Machine-learning estimates (not calculations)

[ML-DD-RSH-CAM] N3WY [C2/c], Cu at an interstitial site (Cu_i) (remark: further charges may be stable): ε(0/−1) − E_v = 3.5 eV
[ML-r2SCAN with HSE06 band edges] CdMgP4Si2 [I-4], C at the P position (CP) (remark: further charges may be stable): ε(0/−1) − E_v = 0.3 eV
[ML-DD-RSH-CAM] GaN4PZn2 [P-3], Ga-on-N antisite defect (GaN) (remark: further charges may be stable): ε(0/−1) − E_v = 3.3 eV
[ML-hybrid DFT (HSE06)] Gd2O3 [R-3c], Sb on Gd's site (remark: further charges may be stable): ε(0/−1) − E_v = 4.6 eV
[ML-DD-RSH-CAM] Li4NbO12Ta3 [R3], Fe at the Nb position (FeNb) (remark: further charges may be stable): ε(0/−1) − E_v = 2.2 eV
[ML-hybrid DFT (HSE06)] Al2Ba2S4Si2Te5 [P21/c], Li at the Ba position (LiBa) (remark: further charges may be stable): ε(0/−1) − E_v = 0.3 eV
[ML-hybrid DFT (HSE06)] BaCu6Ge2S8 [Pbcm], Dy on Cu's site (remark: further charges may be stable; 4f levels left out): ε(0/−1) − E_v = 1.8 eV
[ML-hybrid DFT (HSE06)] silver ferrite [R-3m], native O interstitial (O_i) (remark: further charges may be stable): ε(0/−1) − E_v = 1.5 eV
[ML-DD-RSH-CAM] BaMg(CO3)2 [R-3c], Li on Mg's site (remark: further charges may be stable): ε(0/−1) − E_v = 2.2 eV
[ML-r2SCAN with HSE06 band edges] Pd3S8V2 [Pbam], Pd-on-vanadium antisite defect (Pd_V) (remark: further charges may be stable): ε(0/−1) − E_v = 0.9 eV
[ML-r2SCAN with HSE06 band edges] InN4PZn2 [Pmn21], N-on-In antisite defect (NIn) (remark: further charges may be stable): ε(0/−1) − E_v = 2.0 eV
[ML-r2SCAN+rVV10 with HSE06 band edges] Al2GaSb3 [Cc], Mg at the Ga position (MgGa) (remark: further charges may be stable): ε(0/−1) − E_v = 0.0 eV
[ML-r2SCAN with HSE06 band edges] Al8As7Sb [F-43m], Li at the Al position (LiAl) (remark: further charges may be stable): ε(0/−1) − E_v = 0.5 eV
[ML-r2SCAN+rVV10 with HSE06 band edges] Ga2LiSbSe3Te11 [I-4m2], Sb vacancy (VSb) (remark: further charges may be stable): ε(0/−1) − E_v = 0.2 eV
[ML-DD-RSH-CAM] Cu2MoO4 [Fddd], Ta at the Mo position (TaMo) (remark: further charges may be stable): ε(0/−1) − E_v = 1.7 eV
[ML-r2SCAN with HSE06 band edges] HgMgP4Si2 [I-4], Li at the Hg position (LiHg) (remark: further charges may be stable): ε(0/−1) − E_v = 0.1 eV